Machine-learning estimates, not calculations

formula & functional & remark & result \\
\hline
hexagonal nickel nitride (0001)/cubic aluminum antimonide (111)B & estimated r2SCAN+rVV10 & this method failed a lab check: work of separation & interface separation energy 2.89 J/m2 \\
Cmc21 Ge2ON2(100) on Fm-3m NaCl(110) & estimated r2SCAN+rVV10 & - & interface separation energy 1.26 J/m2 \\
P-3m1 MgCl2(0001) on Ibam Ba2ZnAs2(010) & estimated r2SCAN+rVV10 & - & interface separation energy 0.29 J/m2 \\
orthorhombic Nb₂B₃ (010)/orthorhombic strontium zinc oxide (100) & estimated r2SCAN+rVV10 & this method failed a lab check: work of separation & interface separation energy 1.92 J/m2 \\
Cu(001) on HfSiO4(100) (zircon structure) & estimated r2SCAN+rVV10 & this method failed a lab check: a work of adhesion's change between two substrates & work of interfacial separation per unit area 0.92 J/m2 \\
cubic PaIr₃ (100)/cubic platinum (111) & estimated r2SCAN+rVV10 & - & interface separation energy 4.77 J/m2 \\
hexagonal zirconium monotelluride (112̄0)/cubic lithium oxide (111) & estimated r2SCAN+rVV10 & this method failed a lab check: work of separation & interface separation energy 0.55 J/m2 \\
Cmcm ZrGe2(001) on I4/mcm Ta2B(101) & estimated r2SCAN+rVV10 & - & interface separation energy 3.48 J/m2 \\
hafnium oxide (110) [Pca2₁]/orthorhombic indium(I) iodide (010) & estimated r2SCAN+rVV10 & - & interface separation energy 0.83 J/m2 \\
P63/mcm Zr5Si3(10-10) on Fm-3m KBr(110) & estimated r2SCAN+rVV10 & this method failed a lab check: work of separation & interface separation energy 0.79 J/m2 \\
cubic HoRh (110)/tetragonal tantalum dioxide (110) & estimated r2SCAN+rVV10 & - & interface separation energy 2.4 J/m2 \\
hexagonal magnesium diboride (0001)/rhombohedral bismuth (0001) & estimated r2SCAN+rVV10 & - & interface separation energy 1.05 J/m2 \\
hexagonal ruthenium (101̄0)/cubic strontium fluoride (111) & estimated r2SCAN+rVV10 & this method failed a lab check: work of separation & interface separation energy 0.7 J/m2 \\
cubic TiIr₃ (100)/cubic Cu₃Au (111) & estimated r2SCAN+rVV10 & - & interface separation energy 3.99 J/m2 \\
rhombohedral calcium hexafluoroplatinate (011̄2)/rhombohedral boron subphosphide (0001) & estimated r2SCAN+rVV10 & - & interface separation energy 1.55 J/m2 \\
P-3m1 HfTe2(0001) on Fd-3m ScNi2(110) & estimated r2SCAN+rVV10 & - & interface separation energy 1.84 J/m2 \\